V<sub>3</sub>Tl–a-ZrO<sub>2</sub> interface, with 2 O/nm² at the interface / ML-r2SCAN meta-GGA (remark: a learned potential made the glass; this method failed a lab check) / Φ<sub>m</sub>,eff: 4.0 eV
crystalline Hf3ZrN4 on amorphous HfO2 with 2 O/nm² between them / ML-r2SCAN meta-GGA (remark: a learned potential made the glass; this method failed a lab check) / Φ<sub>m</sub>,eff: 3.6 eV
BaGa on amorphous ZrO2 / ML-r2SCAN meta-GGA (remark: a learned potential made the glass; this method failed a lab check) / Φ<sub>m</sub>,eff: 3.5 eV
AuRe–a-ZrO<sub>2</sub> interface / ML-r2SCAN meta-GGA (remark: a learned potential made the glass; this method failed a lab check) / Φ<sub>m</sub>,eff: 4.5 eV
RuW–a-HfO<sub>2</sub> interface, with 4.5 O/nm² at the interface / ML-r2SCAN meta-GGA (remark: a learned potential made the glass; this method failed a lab check) / Φ<sub>m</sub>,eff: 4.6 eV
crystalline MoC–a-Al<sub>2</sub>O<sub>3</sub> interface, with 4.5 O/nm² at the interface / ML-r2SCAN meta-GGA (remark: a learned potential made the glass; this method failed a lab check) / Φ<sub>m</sub>,eff: 4.5 eV
crystalline MoPtC<sub>2</sub>–a-ZrO<sub>2</sub> interface, with 4.5 O/nm² at the interface / ML-r2SCAN meta-GGA (remark: a learned potential made the glass; this method failed a lab check) / Φ<sub>m</sub>,eff: 4.4 eV
Pb3Y on amorphous Al2O3 / ML-r2SCAN meta-GGA (remark: a learned potential made the glass; this method failed a lab check) / Φ<sub>m</sub>,eff: 3.8 eV
La<sub>3</sub>Ru–a-SiO<sub>2</sub> interface / ML-r2SCAN meta-GGA (remark: a learned potential made the glass; this method failed a lab check) / Φ<sub>m</sub>,eff: 3.0 eV
crystalline MoCoN<sub>2</sub>–a-HfO<sub>2</sub> interface, with 2 O/nm² at the interface / ML-r2SCAN meta-GGA (remark: a learned potential made the glass; this method failed a lab check) / Φ<sub>m</sub>,eff: 4.7 eV
crystalline Ti3TaC4 on amorphous HfO2 / ML-r2SCAN meta-GGA (remark: a learned potential made the glass; this method failed a lab check) / Φ<sub>m</sub>,eff: 4.4 eV
crystalline NbCo–a-ZrO<sub>2</sub> interface / ML-r2SCAN meta-GGA (remark: a learned potential made the glass; this method failed a lab check) / Φ<sub>m</sub>,eff: 3.8 eV
FeZr–a-HfO<sub>2</sub> interface / ML-r2SCAN meta-GGA (remark: a learned potential made the glass; this method failed a lab check) / Φ<sub>m</sub>,eff: 3.5 eV
PtPd–a-ZrO<sub>2</sub> interface / ML-r2SCAN meta-GGA (remark: a learned potential made the glass; this method failed a lab check) / Φ<sub>m</sub>,eff: 5.0 eV
IrSi–a-HfO<sub>2</sub> interface, with 4.5 O/nm² at the interface / ML-r2SCAN meta-GGA (remark: a learned potential made the glass; this method failed a lab check) / Φ<sub>m</sub>,eff: 4.5 eV
Be<sub>3</sub>Co–a-HfO<sub>2</sub> interface / ML-r2SCAN meta-GGA (remark: a learned potential made the glass; this method failed a lab check) / Φ<sub>m</sub>,eff: 3.6 eV
crystalline MoScN<sub>2</sub>–a-ZrO<sub>2</sub> interface / ML-r2SCAN meta-GGA (remark: a learned potential made the glass; this method failed a lab check) / Φ<sub>m</sub>,eff: 3.7 eV
Nb<sub>3</sub>Ir–a-ZrO<sub>2</sub> interface, with 2 O/nm² at the interface / ML-r2SCAN meta-GGA (remark: a learned potential made the glass; this method failed a lab check) / Φ<sub>m</sub>,eff: 3.9 eV
largely disordered BeNb–a-HfO<sub>2</sub> interface / ML-r2SCAN meta-GGA (remark: a learned potential made the glass; this method failed a lab check) / Φ<sub>m</sub>,eff: 3.7 eV
crystalline WOs–a-Al<sub>2</sub>O<sub>3</sub> interface, with 4.5 O/nm² at the interface / ML-r2SCAN meta-GGA (remark: a learned potential made the glass; this method failed a lab check) / Φ<sub>m</sub>,eff: 5.0 eV
crystalline CrMo on amorphous ZrO2 / ML-r2SCAN meta-GGA (remark: a learned potential made the glass; this method failed a lab check) / Φ<sub>m</sub>,eff: 3.9 eV
AlTl–a-ZrO<sub>2</sub> interface / ML-r2SCAN meta-GGA (remark: a learned potential made the glass; this method failed a lab check) / Φ<sub>m</sub>,eff: 3.7 eV
crystalline Ag<sub>3</sub>W–a-HfO<sub>2</sub> interface, with 7 O/nm² at the interface / ML-r2SCAN meta-GGA (remark: a learned potential made the glass; this method failed a lab check) / Φ<sub>m</sub>,eff: 5.4 eV
Tl–a-HfSiO<sub>4</sub> interface, with 4.5 O/nm² at the interface / ML-r2SCAN meta-GGA (remark: a learned potential made the glass; this method failed a lab check) / Φ<sub>m</sub>,eff: 4.9 eV